La₂Nb₄ZnSb₃ (lanthanum niobium zinc antimonide) (P-4m2, tetragonal) / ML-r²SCAN / elastic constant (C12) 89 GPa
TlNaPb2Cl6 (R3) / ML-r2SCAN+rVV10 / hole mass (along c) 1.55 m_e
cobalt metatitanate (Pnma, orthorhombic), 300 K / ML-r2SCAN+U / lattice thermal conductivity (c) 4.9 W/(m K)
Sr3PdS2 (Immm) / ML-r2SCAN+rVV10 / vibrational free energy (1000 K) -447 meV/atom
Co-Cu compound CoCu₇ (Fm-3m, cubic) / ML-r²SCAN / isochoric specific heat at 298 K 0.371 J/(g K)
Co2GeS4 (I-4) / ML-r2SCANh / magnetisation 0.000 T
Mn₃Nb₁₂SiC₉ (Pnma, orthorhombic) / ML-r²SCAN / resistivity times mean free path along best axis 24.3 ×10⁻¹⁶ Ω m²
lanthanum cerate (Fd-3m, cubic) / ML-r2SCAN+U / gap slope with pressure 12 meV/GPa
CuSn4S8 (F-43m) / ML-r²SCAN / interband ε2 (1 eV) 0.221
Na4ThW4O16 (I41/a) / ML-r²SCAN / elastic constant (C33) 77 GPa
Mg-Gd-Ga compound Mg₂GdGa₃ (P-3m1, trigonal) / ML-r²SCAN / log moment slope with log volume 0.08
Ti₃TaNb₃N₈ (titanium tantalum niobium nitride) (R-3m, rhombohedral) / ML-r²SCAN / universal anisotropy index 0.198
BaYTeMo₃O₇ (P4/mmm, tetragonal), neutral barium vacancy (VBa), barium chemical potential at its upper limit / ML-r2SCAN+U / unrelaxed formation energy 6.0 eV
Ba5TeS4 (I-4m2) / ML-r2SCAN+rVV10 / highest longitudinal phonon frequency at gamma 247 cm-1
Ca₃SbAs (Pmmn, orthorhombic) / ML-r2SCAN + SOC / valence spin splitting 0.00 meV
Y2AgCu7 (P-4m2) / ML-r²SCAN / interband ε2 (3 eV) 9.2
Si₁₆H₁₂P₂OSe (P1, triclinic) / ML-r2SCAN+rVV10 / volume 17.0 Å³/atom
NaCa₄InAg₄As₂P₂ (P-6m2, hexagonal) / ML-r²SCAN / longitudinal sound speed 4.49 km/s
Sr₃Li₃Cu₈Si₃ (strontium lithium copper silicide) (Pnma, orthorhombic) / ML-r²SCAN / universal anisotropy index 0.35
Cr-Bi compound CrBi₂ (Cmce, orthorhombic) / ML-r2SCAN+rVV10 / magnetisation 0.000 T
Pt4Rh4Ir5 (I4/m) / ML-r²SCAN / absorption of a small sphere in water (400 to 700 nm) 7.20 μm²/μm³
LiCa3OsO6 (R-3c) / ML-r2SCAN shifted to the HSE06 gap / birefringence at 589 nm 0.049
Zr6YSi (Pm-3) / ML-r²SCAN / interband ε2 (1.25 eV) 40.3
hexagonal MoS₂(0001) with a TiSi₂(111) [Fddd] overlayer / ML-r2SCAN+rVV10 / interface dipole -0.12 eV
Sn₂NbSb(PO₄)₆ (R3, rhombohedral), 300 K / ML-r2SCAN+rVV10 / four phonon percent of heat carrying phonons scattering 35.2
HfAl12Fe3 (P4/mmm) / ML-r²SCAN / largest atomic moment 1.36 μB
Rh-Pt-Ga compound Rh₃PtGa (C2/c, monoclinic) / ML-r²SCAN / interband ε2 (0.5 eV) 152
Ca3Si2ZrN6 (C2/m) / ML-r²SCAN / elastic constant (C33) 286 GPa
AlAsIn4 (P2/m) / ML-r2SCAN+rVV10 / rms Fermi velocity 9.7 ×10⁵ m/s
Na₂VO₃(OLi) (P222₁, orthorhombic) / ML-optB88-vdW / magnetic moment 0.000 μB/atom
Ti₂SeSb (C222₁, orthorhombic) / ML-r²SCAN / magnetic moment 0.001 μB/atom
ordered CaHf₀.₅Zr₀.₅O₃ (Cc, monoclinic) / ML-r²SCAN / Debye temperature 544 K